Surrogate-model predictions

Q: What does ML-r2SCAN+rVV10 give for the ThIr₅ (0001) [P6/mmm]/ErMg (110) [Pm3̄m] interface?
A: The work per unit area to separate the interface into two free surfaces is 4.8 J/m^2.

Q: What does ML-r2SCAN+rVV10 give for Pt3Sn(111) on OsB2(210) (ruthenium diboride structure) (remark: this method has passed no lab check, and failed one on pairs that react)?
A: The reversible work per unit area to separate the interface into two free surfaces is 3.06 J/m^2.